Output of a DFT surrogate for real and hypothetical materials

amorphous Si89Sr11 oxynitride with 22% N / an ML model of a learned potential / density 2.7 g/cm³
Ca2(Te2O5)(TeO3) [P-1], Ca_i, growth conditions most conducive to defect formation / ML-r2SCAN with HSE06 band edges (remark: further charges may be stable) / formation energy with Fermi level in mid gap 3.0 eV
Ti2AlC [P63/mmc], (10-10) surface / ML-PBEsol / surface energy 2.2 J/m²
InGa [P4/mmm], (101) surface plane / ML-r2SCAN+rVV10 / work function 4.1 eV
Mg4NiO5 [C2/m] / ML-r2SCAN+U and HSE06 / static dielectric constant 10
ScSbO4 [Pnna], (101) surface, from the bulk band edges / ML-r2SCAN / ionization potential 7.2 eV
RbGeNbO5 [Pnma], (102) surface plane / ML-r2SCAN+rVV10 / ionization potential 5.7 eV
hexagonal C(0001)/trigonal Mg3Sb2(0001) / ML-r2SCAN+rVV10 with HSE06 band edges (remark: this method failed a lab check) / electron barrier 0.8 eV
ZnAs3 [Im-3] / ML-r2SCAN+rVV10 / bulk modulus 64 GPa
PtSi3As2 [P1], Se_As, growth conditions most conducive to defect formation / ML-r2SCAN with HSE06 band edges (remark: further charges may be stable) / formation energy with Fermi level in mid gap 0.6 eV
amorphous Fe67Mg25W8 / ML-r2SCAN (remark: a learned potential made the glass) / formation energy 0.2 eV/atom
body-centered cubic Nb, dilute Mn solute / ML-r2SCAN / heat of solution from its element 0.2 eV
GaAlGeSiSe2 [R-3m], at T = 300 K / ML-r2SCAN+rVV10 / isotopically pure lattice thermal conductivity 19 W/(m K)
MnFeCd4 [P4/mmm] / ML-r2SCAN / bulk modulus 71 GPa
LuOsO3 [Pbcm] / ML-r2SCAN / formation energy -2.3 eV per atom
Mg4Pd5Sb4 [R3m], (01-18) surface plane / ML-r2SCAN / surface energy 0.9 J/m²
HgScP2O7 [C2] / ML-r2SCAN / mean electron effective mass 2.1 electron masses
MgS0.5625Te0.4375/Hg0.125Zn0.875Se0.1875Te0.8125 heterojunction on ZnTe(110) / ML-HSE06 with spin–orbit coupling (remark: this method failed a lab check) / hole barrier from the first layer into the second -0.9 eV
LaHfF7 [P21] / ML-r2SCAN0 / electronic permittivity 2.0
La2C [P-3m1] / ML-HSE06 / estimated band gap 0.0 eV
Tl3Cu on amorphous HfO2 / ML-r2SCAN (remark: a learned potential made the glass; this method failed a lab check) / effective work function 3.9 eV
YLiTe2 [P-421m], (100) surface plane / ML-r2SCAN+rVV10 / surface energy 0.6 J/m²
BaZnSbP [P4/nmm] / ML-r2SCAN / bulk modulus 45 GPa
amorphous Si0.62Sc0.25La0.13O1.16N0.43 / an ML model of a learned potential / density 3.5 g/cm³
Mg12Zr3PbO20 [P4212] / ML-r2SCAN / formation energy -2.9 eV per atom
CaSm2ZnTe2O7 [Pc] / ML-r2SCAN+U (remark: 4f levels left out) / estimated band gap 1.5 eV
hexagonal Sr(10-10) on a cubic CdTe(110) substrate / ML-r2SCAN+rVV10 (remark: this method failed a lab check) / work of separation 1.4 J/m²
Be(0001) on WC-ended W2C(110) (ζ-Fe2N structure) / ML-r2SCAN+rVV10 (remark: this method failed a lab check) / work of separation 3.7 J/m²
Na8PdGa [P4/nmm] / ML-HSE06 / estimated band gap 0.0 eV
In3Sn2Ge5Pt10 [R3] / ML-r2SCAN / shear modulus 41 GPa
fcc Cu(111)/tetragonal Si3Ge(210) [diamond structure (310)] / ML-r2SCAN+rVV10 with HSE06 band edges (remark: this method failed a lab check) / electron barrier 0.5 eV
Ca2ZnAsN [P21/m], (001) surface plane, from the bulk band edges / ML-r2SCAN+rVV10 / ionization potential 2.4 eV